Estimates, from a fitted model

compound | ML-estimated bandgap [eV]
Ba2As0.68Bi1.32S5 1.5
Ag0.2944Cu0.0256Bi2Se3 0.62
C2 K4Mg(GeSe3)2 2.5
Ca2IrVO6 0.58
CsTi0.42W1.58O6 3.4
Ga0.8In0.2As0.75Sb0.25 0.77
KTa2PS10 2.0
Cs2Au2F6 2.0
YSe2TeSb 0.61
Rb3Be6Sb5 1.1
P63cm ErGeO3 4.6
I4mm Sr4SbAsSe 1.4
Lu0.2Er0.8VO4 3.7
Sc0.33P0.67Se2 1.6
CoMnO6Ti2 2.0
C2 Bi7Cl11O5 3.1
Al4As4SZn 2.2
Nd0.12Pr1.88O3 4.2
Ca2BeGeTe4 1.2
Imm2 CsNO2 3.5
SnH5CCl1.3Br1.7N2 2.9
Cs3Bi0.67Sb1.33Br9 2.4
Pnma Be2SiTe4 1.5
Tl9LaTe6 0.46
Mg0.36O4WZn0.64 3.9
Na0.21O0.79 2.3
Ia-3 Mg2.2Zn0.8N2 2.3
K2MoO1.53I4.47 1.4
KSnAsSe4 1.7
HoCl0.96Br0.04WO4 3.8
C2/m Ba1.6Pb0.4WO5 3.3
CdFe2S4 0.9